Estimates for ideal, clean interfaces

ML-estimated r2SCAN+rVV10 gives Ir(111) on TaSi2(11−21) (C40 structure) (remark: this method has passed no lab check, and failed one on pairs that react) an ideal work of separation of 5 J/m^2.

ML-estimated r2SCAN+rVV10 gives a film of Sb(0001) on B-terminated aluminium diboride-type MgB$_2$(0001) (remark: this method has passed no lab check, and failed one on pairs that react) an ideal work of separation of 1.4 J/m^2.

ML-estimated r2SCAN+rVV10 predicts that P-31m Ta2N(11-2-1) on Fm-3m ErAs(100) has an ideal work of separation of 2.3 J/m^2.

ML-estimated r2SCAN+rVV10 gives MgH$_2$(101) (P4$_2$/mnm) with a TiSe$_2$(0001) (P$\bar{3}$m1) overlayer (remark: this method failed a lab check: work of separation) an ideal work of separation of 0.3 J/m^2.

ML-estimated r2SCAN+rVV10 gives MgTe(10$\bar{1}$0) (P6$_3$mc) with a CuPN$_2$(110) (I$\bar{4}$2d) overlayer an ideal work of separation of 0.8 J/m^2.

ML-estimated r2SCAN+rVV10 predicts that YVO$_4$(110) (I4$_1$/amd) with a ZnSiN$_2$(100) (Pna2$_1$) overlayer has an ideal work of separation of 1.3 J/m^2.

ML-estimated r2SCAN+rVV10 predicts that Ar(111) (Fm$\bar{3}$m) with a Ti$_2$AlC(0001) (P6$_3$/mmc) overlayer (remark: this method failed a lab check: work of separation) has an ideal work of separation of 0.2 J/m^2.

ML-estimated r2SCAN+rVV10 predicts that V(110) (Im$\bar{3}$m) with an Ir$_2$Si(001) (Pnma) overlayer has an ideal work of separation of 5.3 J/m^2.

ML-estimated r2SCAN+rVV10 gives BeS(110) (F$\bar{4}$3m) with a Mg$_2$NF(101) (I4$_1$/amd) overlayer an ideal work of separation of 0.7 J/m^2.

ML-estimated r2SCAN+rVV10 predicts that TmN(100) (Fm$\bar{3}$m) with a HfSiO$_4$(110) (I4$_1$/amd) overlayer has an ideal work of separation of 0.8 J/m^2.

ML-estimated r2SCAN+rVV10 predicts that TbZn(111) (Pm$\bar{3}$m) with a Ti$_2$O$_3$(0001) (R$\bar{3}$c) overlayer has an ideal work of separation of 3.3 J/m^2.

ML-estimated r2SCAN+rVV10 gives LiZnP(110) (F$\bar{4}$3m) with a Nb(110) (Im$\bar{3}$m) overlayer (remark: this method failed a lab check: work of separation) an ideal work of separation of 2.5 J/m^2.

ML-estimated r2SCAN+rVV10 predicts that Pm-3m NdZn(110) on I4/mcm CoSn2(110) has an ideal work of separation of 2.3 J/m^2.

ML-estimated r2SCAN+rVV10 gives CeO$_2$(111) (Fm$\bar{3}$m) with a Li$_3$Sb(111) (Fm$\bar{3}$m) overlayer an ideal work of separation of 1.3 J/m^2.

ML-estimated r2SCAN+rVV10 gives LiPd(0001) (P$\bar{6}$m2) with an YbSi$_2$(11$\bar{2}$0) (P6/mmm) overlayer an ideal work of separation of 3 J/m^2.

ML-estimated r2SCAN+rVV10 predicts that P63/mmc WB2(0001) on P6422 TaSi2(0001) has an ideal work of separation of 5.4 J/m^2.